# Machine-learning estimates for known or invented materials

Task: estimate the ML-r²SCAN+rVV10 result for CsErSe₂ (space group P6₃/mmc, #194) (remark: without LO-TO splitting).
Answer: top zone-centre optical mode 192 cm⁻¹

Task: estimate the ML-r²SCAN result for trigonal manganese tantalate (MnTa<sub>2</sub>O<sub>6</sub>) (space group P321, #150) (remark: without LO-TO splitting).
Answer: top zone-centre optical mode 865 cm⁻¹

Task: estimate the ML-r²SCANh result for tetragonal GeReTe<sub>4</sub> (space group P-42<sub>1</sub>m, #113) (remark: without LO-TO splitting).
Answer: top zone-centre optical mode 256 cm⁻¹

Q: What does ML-r²SCAN give for triclinic La<sub>3</sub>Mg<sub>4</sub>VBi<sub>3</sub>Te<sub>9</sub>O<sub>5</sub> (space group P-1, #2) (remark: without LO-TO splitting)?
A: The top zone-centre optical mode is 541 cm⁻¹.

Q: What does ML-r²SCAN give for hexagonal BaZnBe<sub>2</sub>O<sub>4</sub> (space group P-62c, #190) (remark: without LO-TO splitting)?
A: The top zone-centre optical mode is 913 cm⁻¹.

Q: What does ML-r²SCAN give for tetragonal CuInSnSe<sub>4</sub> (space group I-4, #82) (remark: without LO-TO splitting)?
A: The top zone-centre optical mode is 227 cm⁻¹.

Q: What does ML-r²SCAN+rVV10 give for BeMgS2 (space group P3m1) (remark: without LO-TO splitting)?
A: The top zone-centre optical mode is 546 cm⁻¹.

Q: What does ML-HSE06 give for Tl2MnTeO6 (space group P-31c) (remark: without LO-TO splitting)?
A: The top zone-centre optical mode is 706 cm⁻¹.

Task: estimate the ML-PBEsol+U result for triclinic K<sub>8</sub>Na<sub>4</sub>Tl<sub>3</sub>Rh<sub>9</sub>O<sub>24</sub> (space group P1, #1) (remark: without LO-TO splitting).
Answer: top zone-centre optical mode 610 cm⁻¹

Q: What does ML-r²SCAN give for monoclinic ZnAu<sub>2</sub>F<sub>8</sub> (space group C2/c, #15) (remark: without LO-TO splitting)?
A: The top zone-centre optical mode is 632 cm⁻¹.

Task: estimate the ML-r²SCAN result for tetragonal Ga<sub>2</sub>CS (space group I-42d, #122) (remark: without LO-TO splitting).
Answer: top zone-centre optical mode 663 cm⁻¹

Task: estimate the ML-r²SCAN result for orthorhombic Y<sub>9</sub>Zr<sub>21</sub>Co<sub>3</sub>Si<sub>5</sub> (space group Pmn2<sub>1</sub>, #31) (remark: without LO-TO splitting).
Answer: top zone-centre optical mode 287 cm⁻¹

Q: What does ML-r²SCAN+rVV10 give for Li₃Sr₂USe₆ (space group C2/m, #12) (remark: without LO-TO splitting)?
A: The top zone-centre optical mode is 275 cm⁻¹.

Task: estimate the ML-r²SCAN result for orthorhombic Tb<sub>4</sub>Ni<sub>3</sub>Rh (space group Pmm2, #25) (remark: without LO-TO splitting).
Answer: top zone-centre optical mode 187 cm⁻¹

Q: What does ML-r²SCAN give for monoclinic CaBeB<sub>4</sub>O<sub>8</sub> (space group P2<sub>1</sub>, #4) (remark: without LO-TO splitting)?
A: The top zone-centre optical mode is 1326 cm⁻¹.

Q: What does ML-HSE06 give for trigonal Bi<sub>3</sub>ThO<sub>5</sub>N (space group P-3m1, #164) (remark: without LO-TO splitting)?
A: The top zone-centre optical mode is 717 cm⁻¹.